Estimated by a model fitted to DFT

Q: What does ML-predicted r2SCAN+rVV10 give for P4/mmm CoPt(101) on P-421c Pd4Se(100)?
A: The ideal work of separation (W_sep) is 3.17 J m⁻².

Q: What does ML-predicted r2SCAN+rVV10 give for a ScSe(100)/ZrH2(101) junction?
A: The ideal work of separation (W_sep) is 1.03 J m⁻².

Task: estimate the ML-predicted r2SCAN+rVV10 result for a ZrTe(10-10)/Hf(0001) junction.
Answer: ideal work of separation (W_sep) 2.32 J m⁻²

Q: What does ML-predicted r2SCAN+rVV10 give for OsO2(110) with a CuAu(101) overlayer (remark: this method has passed no lab check, and failed one on pairs that react)?
A: The separation work is 1.59 J m⁻².

Q: What does ML-predicted r2SCAN+rVV10 give for an Ag(111)/ZrSi2(010) junction?
A: The ideal work of separation (W_sep) is 2.39 J m⁻².

Q: What does ML-predicted r2SCAN+rVV10 give for a Ni3C(01-12)/TaO2(100) junction?
A: The ideal work of separation (W_sep) is 1.91 J m⁻².

Task: estimate the ML-predicted r2SCAN+rVV10 result for R-3m B6P(10-11) on Fm-3m RbI(110).
Answer: ideal work of separation (W_sep) 0.74 J m⁻²

Q: What does ML-predicted r2SCAN+rVV10 give for a Sr(0001)/RuGa2(010) junction (remark: this method failed a lab check: work of separation)?
A: The ideal work of separation (W_sep) is 2.23 J m⁻².

Task: estimate the ML-predicted r2SCAN+rVV10 result for a FePt(001)/Co2FeAl(100) junction.
Answer: ideal work of separation (W_sep) 5.89 J m⁻²

Q: What does ML-predicted r2SCAN+rVV10 give for a Ta5B6(010)/SrSn(001) junction?
A: The ideal work of separation (W_sep) is 2.15 J m⁻².

Q: What does ML-predicted r2SCAN+rVV10 give for a Cr3C2(101)/NiGe(101) junction?
A: The ideal work of separation (W_sep) is 3.5 J m⁻².

Q: What does ML-predicted r2SCAN+rVV10 give for a CoAl2O4(100)/AlP(110) junction?
A: The ideal work of separation (W_sep) is 3.04 J m⁻².

Task: estimate the ML-predicted r2SCAN+rVV10 result for a CuGaS2(101)/Ag2GeS3(100) junction.
Answer: ideal work of separation (W_sep) 0.57 J m⁻²

Q: What does ML-predicted r2SCAN+rVV10 give for an InTe(100)/NaTmS2(10-14) junction (remark: this method failed a lab check: work of separation)?
A: The ideal work of separation (W_sep) is 0.5 J m⁻².

Task: estimate the ML-predicted r2SCAN+rVV10 result for an As2S3(010)/Cu2HgSiTe4(110) junction.
Answer: ideal work of separation (W_sep) 0.37 J m⁻²

Q: What does ML-predicted r2SCAN+rVV10 give for a B6P(10-11)/PtAs2(110) junction?
A: The ideal work of separation (W_sep) is 3.7 J m⁻².

Task: estimate the ML-predicted r2SCAN+rVV10 result for Pm-3m YPt3(110) on Pm-3m KMgH3(110) (remark: this method failed a lab check: work of separation).
Answer: ideal work of separation (W_sep) 2.55 J m⁻²

Task: estimate the ML-predicted r2SCAN+rVV10 result for a KSnAs(10-10)/Ca4P2O(101) junction.
Answer: ideal work of separation (W_sep) 0.85 J m⁻²

Task: estimate the ML-predicted r2SCAN+rVV10 result for P63mc BeO(11-20) on Fm-3m GeTe(110).
Answer: ideal work of separation (W_sep) 0.28 J m⁻²

Task: estimate the ML-predicted r2SCAN+rVV10 result for a SiTe2(0001)/Sb(01-15) junction.
Answer: ideal work of separation (W_sep) 0.23 J m⁻²

Task: estimate the ML-predicted r2SCAN+rVV10 result for a PdCoO2(0001)/TiGa3(101) junction.
Answer: ideal work of separation (W_sep) 4.56 J m⁻²

Task: estimate the ML-predicted r2SCAN+rVV10 result for a KAlF4(001)/KI(100) junction.
Answer: ideal work of separation (W_sep) 0.21 J m⁻²

Task: estimate the ML-predicted r2SCAN+rVV10 result for a TiGe2(010)/TaN(11-20) (P-6m2) junction.
Answer: ideal work of separation (W_sep) 2.85 J m⁻²

Task: estimate the ML-predicted r2SCAN+rVV10 result for an Al4C3(0001)/Ca4P2O(001) junction.
Answer: ideal work of separation (W_sep) 0.77 J m⁻²